Estimated by a model fitted to DFT

Within surrogate HSE06, a nearest-neighbor pair of a Fe_Sn substitution and Br replacing an O atom in rutile SnO2 (space group P42/mnm) is found to have a binding energy (Fermi level at mid-gap) of 0.4 eV. Within ML-predicted HSE06, the Ti_Zn-H_i pair in sphalerite ZnTe is found to have a fixed-charge binding energy (q = +1) of 0.5 eV. The nearest-neighbour configuration of the Zr vacancy and Nb substituting for Zr in ZrSiO4 (space group I41/amd) was studied in ML-predicted HSE06, where its association energy for Nb_Zr(+1) + v_Zr(0) → Nb_Zr–v_Zr(+1) equals 0.25 eV. A complex of a N_Si substitution and oxygen at a silicon site in 4H-SiC was studied in ML-estimated HSE06, where its binding energy (positive if they attract) (Fermi level at the valence band's top) equals 0.14 eV. An extra, interstitial beryllium atom beside copper substituting for gallium in zinc-blende GaSb was studied in ML-predicted HSE06, where its binding energy in the neutral charge state equals 1.91 eV. Within estimated HSE06, Li at a site normally held by Ge as a nearest neighbour of S on the Ge sublattice in diamond-cubic Ge (space group Fd-3m) is found to have an association energy for Li_Ge(-1) + S_Ge(+2) → Li_Ge–S_Ge(+1) of 1.95 eV. Within surrogate HSE06, substitutional P on the As site in the first coordination shell of the Cr interstitial in zinc-blende GaAs (space group F-43m) is found to have a binding energy for P_As(0) + Cr_i(+2) → P_As–Cr_i(+2) of 0.08 eV. Within ML-predicted HSE06, the Ge_Ga substitutional defect adjacent to a single Be interstitial in β-Ga2O3 (space group C2/m) is found to have a binding energy for E_F pinned at the host's own trapped hole's level of -0.7 eV. Within surrogate HSE06, Ga replacing a Si atom paired with Si substituting for N in β-Si3N4 is found to have an energy gain upon Ga_Si(-1) + Si_N(+1) → Ga_Si–Si_N(0) of 0.82 eV. Within surrogate HSE06, the P_S-Se_S pair in bulk 2H-MoS2 is found to have a pair binding energy at total charge -1 of -0.04 eV. The Sc_Y substitutional defect as a nearest neighbour of Nb substituting for Y in bixbyite Y2O3 was studied in ML-estimated HSE06, where its binding energy (positive if they attract) (Nb_Y(+1) + Sc_Y(0) → Nb_Y–Sc_Y(+1)) equals 0.17 eV. The Cl_Se substitutional defect with the Cu_i defect as its nearest neighbour in bulk 2H-WSe2 was studied in estimated HSE06, where its charge-conserving binding energy for Cl_Se(0) + Cu_i(+1) → Cl_Se–Cu_i(+1) equals 0.1 eV.